Note: every value here is a machine-learned estimate of the named method's result; none was calculated or measured. Some random noise has been added.

The estimated r2SCAN number for the segregation energy per dopant atom of Sc5Si3 (Mn5Si3 type) on Si(111) with the Cl_i defect at the interface (remark: an idealized interface) is about -5.8 eV.
Note that the estimated r2SCAN segregation energy (best interface site versus semiconductor bulk, negative values favour pile-up) for Lu5Si3 (relaxed from COD 7222809) on Ge(001) with a substitutional Ga atom at the interface (remark: an idealized interface) is -1.09 eV.
The minimum segregation energy (interface minus semiconductor interior, at the most favourable site) for an interface between amorphous Sc0.9Al0.1O1.5 and Si(001) containing interstitial C (remark: an idealized interface; a learned potential made the glass), according to estimated r2SCAN, is -0.92 eV.
Within estimated r2SCAN, the dopant segregation energy (positive if the dopant prefers the semiconductor interior to every interface site) for a single Fe interstitial at the VGe2/Si(110) interface (remark: an idealized interface) comes to about -2.30 eV.
Result for an extra Cr atom between lattice sites in the interfacial region of HfSi (FeB type)/SiGe(001) (remark: an idealized interface), estimated r2SCAN level, dopant segregation energy: -3.0 eV.
This section concerns an interstitial Mo atom placed at the amorphous Ta0.7La0.3O2.2-on-Si(001) interface (remark: an idealized interface; a learned potential made the glass), whose segregation energy (energy change on moving the dopant from inside the semiconductor to its most stable interface site) in estimated r2SCAN is 0.8 eV.
The short answer is that the estimated r2SCAN solute segregation energy (energy with the dopant at its preferred interface site less that with it in the semiconductor) for the amorphous Nb2O5/Si(001) interface with a single N atom replacing Si (remark: an idealized interface; a learned potential made the glass) is -2.44 eV.
